Estimates for ideal, clean interfaces

[surrogate r²SCAN+rVV10] scheelite-type CaMoO4(001)/TiAl(101) interface (remark: this method failed a lab check: a work of adhesion's change between two substrates): work of separation (WoS) = 2.02 J m-2
[surrogate r²SCAN+rVV10] ThNi2(0001) deposited on InSe(0001) (P-6m2) (remark: this method failed a lab check: work of separation): work of interfacial separation = 2.09 J m-2
[surrogate r²SCAN+rVV10] P4/mmm MnPd(001) on Fd-3m ZrW2(100): work of interfacial separation = 4.51 J m-2
[surrogate r²SCAN+rVV10] NiAs(10-10) deposited on Ta5Ge3(110): work of interfacial separation = 3.23 J m-2
[surrogate r²SCAN+rVV10] In(110) deposited on V8N(100): work of interfacial separation = 2.95 J m-2
[surrogate r²SCAN+rVV10] P42/mnm V8N(100) on C2/m NbAs2(10-1): work of interfacial separation = 3.39 J m-2
[surrogate r²SCAN+rVV10] P6/mmm ThNi2(10-10) on I-42d AgInS2(110) (remark: this method failed a lab check: work of separation): work of interfacial separation = 2.22 J m-2
[surrogate r²SCAN+rVV10] Pd(111) deposited on Nb2Se(100): work of interfacial separation = 3.16 J m-2